According to ML-r²SCAN+rVV10 with HSE06 band edges, HgIn (01-12) on a calcium hexafluoroplatinate (01-12) substrate (remark: this method failed a lab check) has a barrier height Φ_Bn of 0.96 eV.
According to ML-r²SCAN+rVV10 with HSE06 band edges, hafnium nitride (100) on a bismuth oxyselenide (103) substrate (remark: this method failed a lab check) has a barrier height Φ_Bn of -0.70 eV.